Estimates from a network trained on simulations for known or invented materials (not first-principles results):

NbMgO₃ (space group R3) by ML-HSE06 => net spin moment 0.00 Bohr magnetons per atom
NiC₂ (space group Im-3) by ML-r2SCAN => net spin moment 0.00 Bohr magnetons per atom
Y₃BO₃N₂ (space group P-6m2) by ML-r2SCANh => net spin moment 0.00 Bohr magnetons per atom
RhRb (space group P6/mmm) by ML-r2SCAN-L => net spin moment 0.00 Bohr magnetons per atom
SiMo₂O₈ (space group C2/c) by ML-HSE06 => net spin moment 0.00 Bohr magnetons per atom
Fr₂CeF₆ (space group P-31m) by ML-r2SCAN+U => net spin moment 0.00 Bohr magnetons per atom
CeAgGe (space group P63mc) by ML-HSE06 => net spin moment 0.02 Bohr magnetons per atom
Ce₂Pd₄Au₃ (space group Cmce) by ML-r2SCAN => net spin moment 0.11 Bohr magnetons per atom
V2RhC (space group R-3m) by ML-r2SCAN => net spin moment 0.00 Bohr magnetons per atom
Li2MgSnSe2S2 (space group C2) by ML-r2SCAN+rVV10 => net spin moment 0.00 Bohr magnetons per atom
Na₁₆AuB₁₅O₃₂ (space group P1) by ML-r2SCANh => net spin moment 0.00 Bohr magnetons per atom
VGa₂Ge₅Ir₅ (space group Pmn2₁) by ML-r2SCAN => net spin moment 0.00 Bohr magnetons per atom